Estimates, from a fitted model

For each compound: ML-estimated thermal conductivity [W/m·K]; ML-estimated Debye temperature [kelvins]
Bi₀.₉Pb₀.₁ | 5.9 110
Zn₀.₈Sr₀.₂O | 3.68 390
CaSnS₂ | 1.65 280
AgYF₄ | 1.60 320
Cu₃Si₅B₆ | 21.0 660
V₄Fe₉O₁₇ | 3.13 450
Zr₀.₇₁Ti₀.₂₉CoSb | 12.0 390
SmNiSb | 2.80 300